CuZnAlTe3 (space group Cm), Al migration by the vacancy mechanism, charge: 2, path: the easiest
functional: ML-r²SCAN+rVV10 on a learned potential's paths
migration energy ΔEm: 1.3 eV

Nb5Ge3 (niobium germanide) (space group #140), vacancy-mediated Nb self-diffusion, path: the easiest
functional: ML-r²SCAN on a learned potential's paths
migration energy ΔEm: 1.2 eV

BaBe2(AsO4)2 (space group #164), vacancy-mediated O self-diffusion, ion charge: -2, path: the easiest
functional: ML-r²SCAN on a learned potential's paths
migration energy ΔEm: 0.7 eV

Pd2Mn3 intermetallic (space group #164), Mn_{i} diffusion, path: the easiest
functional: ML-r²SCAN on a learned potential's paths
migration energy ΔEm: 0.6 eV

TiMn3Ga2N2 (space group P63/mmc), N migration by the vacancy mechanism, path: the easiest
functional: ML-r²SCAN on a learned potential's paths
migration energy ΔEm: 2.3 eV

BaSrMgAsP (space group #36), vacancy-mediated Sr self-diffusion, ion charge: 3, path: the easiest
functional: ML-HSE06 on a learned potential's paths
migration energy ΔEm: 1.3 eV

ordered Ga0.75Al0.25P (space group #121), Al_{i} diffusion, ion charge: 3, path: the easiest
functional: ML-HSE06 on a learned potential's paths
migration energy ΔEm: 1.3 eV

yttrium orthotantalate (YTaO4) (space group #141), vacancy-mediated Y self-diffusion, ion charge: 3, path: the easiest
functional: ML-r²SCAN on a learned potential's paths
migration energy ΔEm: 2.4 eV

Hg3(BH4)3(BO3) (space group #36), vacancy-mediated Hg self-diffusion, ion charge: 2, path: the easiest
functional: ML-r²SCAN on a learned potential's paths
migration energy ΔEm: 0.6 eV

Mg4EuO(BO3)3 (space group Cm), Mg migration by the vacancy mechanism, charge: 2, path: the easiest
functional: ML-HSE06 on a learned potential's paths
migration energy ΔEm: 0.9 eV

Li2ThSb2 (lithium thorium antimonide) (space group #164), vacancy-mediated Th self-diffusion, ion charge: 3, path: the easiest
functional: ML-r²SCAN+rVV10 on a learned potential's paths
migration energy ΔEm: 2.1 eV

La3FeC4 (lanthanum iron carbide) (space group #12), vacancy-mediated La self-diffusion, path: the easiest
functional: ML-r²SCAN on a learned potential's paths
migration energy ΔEm: 1.2 eV

BaCa3Sn3O10 (barium calcium tin oxide) (space group #156), vacancy-mediated O self-diffusion, ion charge: -2, path: the easiest
functional: ML-r²SCAN+U on a learned potential's paths
migration energy ΔEm: 0.8 eV

Be4NbVN6 (space group P21), N migration by the interstitial mechanism, path: the easiest
functional: ML-r²SCAN on a learned potential's paths
migration energy ΔEm: 1.1 eV

SrPdGa3 intermetallic (space group #107), vacancy-mediated Pd self-diffusion, path: the easiest
functional: ML-r²SCAN on a learned potential's paths
migration energy ΔEm: 1.6 eV

RbCuCoO2 (rubidium copper cobalt oxide) (space group #160), vacancy-mediated O self-diffusion, path: the easiest
functional: ML-r²SCAN+U on a learned potential's paths
migration energy ΔEm: 1.0 eV

ZnHfP2 (zinc hafnium phosphide) (space group #122), Zn_{i} diffusion, ion charge: 2, path: the easiest
functional: ML-HSE06 on a learned potential's paths
migration energy ΔEm: 0.5 eV

ordered Ga0.75Al0.25As (space group #215), Al_{i} diffusion, ion charge: 3, path: the easiest
functional: ML-r²SCAN on a learned potential's paths
migration energy ΔEm: 1.0 eV

strontium magnesium tungstate (Sr2MgWO6) (space group #14), Mg_{i} diffusion, ion charge: 2, path: the easiest
functional: ML-r²SCAN on a learned potential's paths
migration energy ΔEm: 0.9 eV

NaBiO2 (sodium bismuth oxide) (space group #15), vacancy-mediated Na self-diffusion, ion charge: 3, path: the easiest
functional: ML-HSE06 on a learned potential's paths
migration energy ΔEm: 0.7 eV

calcium tellurite (CaTeO3) (space group #62), vacancy-mediated Ca self-diffusion, ion charge: 2, path: the easiest
functional: ML-r²SCAN on a learned potential's paths
migration energy ΔEm: 1.6 eV

Mn3RhTe (space group Pm-3m), Te migration by the vacancy mechanism, path: the easiest
functional: ML-r²SCAN on a learned potential's paths
migration energy ΔEm: 1.1 eV

Y5Al3S4 (yttrium aluminum sulfide) (space group #127), vacancy-mediated S self-diffusion, path: the easiest
functional: ML-r²SCAN on a learned potential's paths
migration energy ΔEm: 2.3 eV

Sr2Hf2O7 (strontium hafnium oxide) (space group #227), O_{i} diffusion, ion charge: -2, path: the easiest
functional: ML-HSE06 on a learned potential's paths
migration energy ΔEm: 1.4 eV

NiPtO3 (space group C2/m), Ni migration by the vacancy mechanism, charge: 3, path: the easiest
functional: ML-HSE06 on a learned potential's paths
migration energy ΔEm: 1.1 eV

AGS (AgGaS2) (space group #122), vacancy-mediated Ag self-diffusion, ion charge: 1, path: the easiest
functional: ML-HSE06 on a learned potential's paths
migration energy ΔEm: 0.5 eV

BaScBiO6 (barium scandium bismuth oxide) (space group #162), O_{i} diffusion, path: the easiest
functional: ML-r²SCAN on a learned potential's paths
migration energy ΔEm: 1.3 eV

Cs4AlGaSe2O9 (space group #14), Cs_{i} diffusion, ion charge: 1, path: the easiest
functional: ML-r²SCAN on a learned potential's paths
migration energy ΔEm: 0.3 eV

Mg14InGe9S3N (space group #47), vacancy-mediated Mg self-diffusion, path: the easiest
functional: ML-r²SCAN on a learned potential's paths
migration energy ΔEm: 0.6 eV

Sr6InSi2 (strontium indium silicide) (space group #71), vacancy-mediated In self-diffusion, path: the easiest
functional: ML-r²SCAN on a learned potential's paths
migration energy ΔEm: 1.5 eV

YAu2Al4Si (yttrium gold aluminum silicide) (space group #129), vacancy-mediated Y self-diffusion, path: the easiest
functional: ML-r²SCAN on a learned potential's paths
migration energy ΔEm: 3.0 eV

Y3Er3Sc2Si8 (yttrium erbium scandium silicide) (space group #40), Si_{i} diffusion, path: the easiest
functional: ML-r²SCAN on a learned potential's paths
migration energy ΔEm: 1.1 eV